compound	symmetry	system	method	remark	result
Ta₅Ru₆Sb	No. 51	-	ML-r²SCAN	-	plasma frequency 2.95 eV
KMg₂Zr₄Tl₃S₁₂	No. 2	-	ML-r²SCAN+rVV10	-	hole mass 0.80 m_e
a-Ge-Zr-O-N (cation ratio Ge:Zr = 96:4, N/(N+O) = 0.68)	-	-	ML-r²SCAN+rVV10	a learned potential made the glass	density 4.74 g/cm³
La3Ni8Co	I41/a	Ni migration by the interstitial mechanism, path: the easiest	ML-r²SCAN on a learned potential's paths	-	migration barrier 0.49 eV
LaIr₅–diamond (100) interface	-	-	ML-r²SCAN	-	interface energy 3.53 J/m²
Cr(110) on BeO(11−20) (wurtzite structure)	-	-	ML-r²SCAN+rVV10 with HSE06 band edges	-	electron barrier 4.85 eV
K₂Y₆In₄Pt₂Au₃	No. 156	-	ML-r²SCAN+rVV10	-	bulk modulus 40.9 GPa
Ge (germanium)	No. 227	interstitial Cu atom	ML-DD-RSH-CAM	further charges may be stable	transition level above valence band (+1/0) 1.03 eV
La₂Hf₁₅Fe₁₆W₂₁	No. 156	-	ML-r²SCAN	-	estimated band gap 0.00 eV
CaYSIr	No. 38	-	ML-r²SCAN	-	shear modulus 40.9 GPa
interface between Pt (001) and Mo₂C (111)	-	-	ML-r²SCAN+rVV10	this method failed a lab check	work of separation 4.45 J/m²
In₀.₃₁₂₅Ga₀.₆₈₇₅As₀.₇₅Sb₀.₂₅/In₀.₃₇₅Al₀.₆₂₅As₀.₇₅P₀.₂₅ interface, coherently strained to (001)-oriented InP	-	-	ML-HSE06+SOC	this method failed a lab check	hole barrier from the first layer into the second 0.61 eV
ordered Ba₀.₅Sr₀.₅Au₂(101) slab	No. 71	-	ML-r²SCAN	-	work function 3.04 eV
Nd₃Y₅SiO₁₄	No. 154	-	ML-r²SCAN	-	static permittivity 19.0
SrLa₇Al₁₄In₂Ga₈	No. 187	-	ML-HSE	-	estimated band gap 0.00 eV
Ac3AuSiSe7	P63	-	ML-r²SCAN+rVV10 and PBEsol	-	static permittivity 15.8